ML estimates for known or invented materials (not calculations)

When Ag1 Ce1 Se4 Zn2 (I$\bar{4}$2m) is calculated with ML-r²SCAN+rVV10, the effective mass of holes is 6.2 mₑ.
When cubic ThP(100) grown on cubic HfC(100) is calculated with ML-r²SCAN+rVV10 (remark: this method failed a lab check), the W$_{sep}$ is 1.73 J m-2.
When amorphous As19Se81 is calculated with ML-r²SCAN+rVV10 (remark: a learned potential made the glass), the mass density (ρ) is 4.29 g/cm^3.
When As8 Tl5 Y3 (R$\bar{3}$m) is calculated with ML-r²SCAN+rVV10, the ħω_p is 2.35 eV.
When cubic NbO(100) grown on rhombohedral NaHoS$_2$(0001) is calculated with ML-r²SCAN+rVV10 (remark: this method failed a lab check), the W$_{sep}$ is 0.64 J m-2.
We ran ML-DFT-r2SCAN on Cu2 In2 Ni5 Sc4 Y2 (P4/nmm) and found that its formation energy is -0.42 eV atom⁻¹.
When S3 Th2 Zr1 (P$\bar{3}$m1) is calculated with ML-r²SCAN+rVV10, the incompressibility is 129 GPa.
When La4Y5 (I4/mmm) is calculated with ML-DFT-r2SCAN, the ħω_p is 2.46 eV.
When CrCuP$_2$Se$_6$ in bilayer form is calculated with ML-r²SCAN+rVV10 (remark: this method failed a lab check), the work of separation W$_{sep}$ is 0.274 J m-2.
We ran ML-DFT-r2SCAN on PtTe on c-BN(001) and found that its interfacial energy per unit area (γ$_{int}$) is 4.34 J m-2.
We ran ML-r²SCAN+rVV10 on non-crystalline Zn$_{0.66}$In$_{0.22}$Sn$_{0.12}$O$_{1.23}$ (remark: a learned potential made the glass) and found that its formation energy is -1.63 eV atom⁻¹.
When the (010) surface of Zr7O13(TeO3) (P1) (from the bulk band edges) is calculated with ML-DFT-HSE06, the E$_{vac}$ − E$_{VBM}$ is 7.08 eV.